Surrogate-model predictions (not calculations):

When Y2Mn3Te3O18 (R-3c, No. 167) is calculated with ML-r²SCAN+rVV10, the estimated bandgap volume deformation potential α_V is -2.95 eV. We ran ML-r²SCAN+U on Sr4TiO6 (P212121) (at 300 K) and found that its polycrystalline lattice thermal conductivity (100 nm grain size) is 1.74 W/m-K.